crystal & space group & theory & result \\
\hline
Pb2LiSi & P4/mmm & ML-r2SCAN & lowest plasmon energy ħω_pl 13 eV \\
monoclinic Sr2ScPaN4 & P2/m & ML-r²SCAN + spin-orbit coupling & electronic band gap at the r2SCAN+SOC level 0.9 eV \\
monoclinic K4Tc3Rh3Se8 & C2 & ML-HSE06 & predicted SOC-corrected band gap 1.4 eV \\
monoclinic CaAlGeN3 & P2_1 & ML-r2SCAN & maximum polar LO phonon wavenumber 899 cm^-1 \\